Estimated by a model fitted to DFT

Within ML-r²SCAN+rVV10, cubic SrTl(100) grown on D0a Cu<sub>3</sub>Al(021) is found to have an ideal work of separation (W<sub>sep</sub>) of 2.1 J m-2.